Surrogate-model predictions

estimated r²SCAN+rVV10 gives orthorhombic Te₂SO₇ (010) deposited on tetragonal LaOBr (001) a work of separation of 0.19 J/m².